* Rb<sub>3</sub>Au<sub>3</sub>Sn<sub>2</sub> [R-3m]: ML-PBEsol predicted direct band gap 0.82 eV
* YRh<sub>2</sub>Mn<sub>2</sub>B [P4/mmm]: ML-r2SCAN speed of sound (transverse waves) 3.03 km s⁻¹
* Ta<sub>2</sub>WAu [P4/mmm]: ML-r2SCAN resistivity scaling figure of merit ρλ for the best axis 9.1 ×10⁻¹⁶ Ω m²
* CaMnZnF<sub>6</sub> [Pmc2<sub>1</sub>], T = 300 K: ML-r2SCAN+U isochoric volumetric heat capacity 2.83 MJ/(m³ K)